Values estimated by a neural network for known or invented materials:

ML-r2SCAN+rVV10 with HSE06 band edges predicts that In(001) [I4/mmm] on top of AgLaOS(001) [P4/nmm], lattice match 2 (remark: this method failed a lab check) has an electron barrier of 1.4 eV. ML-r2SCAN+rVV10 with HSE06 band edges gives P42/mnm MoO2(100) on R-3 NaBiO3(0001) (remark: this method failed a lab check) an electron barrier of 1.2 eV. ML-r2SCAN+rVV10 with HSE06 band edges gives TaB2(0001) [P6/mmm] on top of BaZrN2(001) [P4/nmm] (remark: this method failed a lab check) an electron barrier of 1.6 eV. ML-r2SCAN+rVV10 with HSE06 band edges gives Fe3C(110) [Pnma] on top of Sr2GeSe4(010) [Ama2] (remark: this method failed a lab check) an electron barrier of 0.7 eV.